Surrogate-model predictions

Crystal  Space group  System  Theory  Remark  Transition level ε(0/-1) measured from the VBM [eV]
hafnium dioxide  No. 29  H$_\text{i}$–Mn$_\text{i}$ center  ML-HSE06  shallow levels aren't counted  4.1